Neither calculated nor measured, every value below is a machine-learned model's estimate of what the named method would find. Some random noise has been added.

Checked the ML-predicted DFT (r2SCAN) segregation energy (final minus initial energy as the dopant leaves the semiconductor interior for the best interface site) for an interface between TiGe2 (C54) and SiGe(001) containing a substitutional P atom (remark: an idealized interface) and got -1.08 eV.
Note that the ML-predicted DFT (r2SCAN) best-site segregation energy for Te on a host lattice site at the interface of Ge(111) with an overlayer of PdGe (remark: an idealized interface) is about -2.5 eV.
For the PtGe2/Ge(001) heterointerface hosting interstitial Cr (remark: an idealized interface), the solute segregation energy (energy with the dopant at its preferred interface site less that with it in the semiconductor) expected from ML-predicted DFT (r2SCAN) is about -2.8 eV.
Method: ML-predicted DFT (r2SCAN); property: dopant segregation energy (positive if the dopant prefers the semiconductor interior to every interface site); structure: one Ge atom in place of a host Si atom located at the Si(111)/Y3Ge5 boundary (remark: an idealized interface); value: 0.0 eV.
The segregation energy (energy change on moving the dopant from inside the semiconductor to its most stable interface site) for the Hf_i defect at the plane of contact between VSi2 and Si(110) (remark: an idealized interface), according to ML-predicted DFT (r2SCAN), is about -3.1 eV.
